These calculated values have been blurred a little, so none is exact

Formula	Space group	Case	Method	+2/+1 transition level relative to the CBM (downward) [eV]
CaF2	Fm-3m	V_F-V_F pair	approximate HSE06	2.61